C12H8Br2MnN4 (Pnnm, no. 58); ML-r2SCAN+rVV10 and HSE06; strongest infrared line 1284 cm-1
La8Ti5ReO24 (R-3, no. 148); ML-r2SCAN+U and HSE06; strongest infrared line 256 cm-1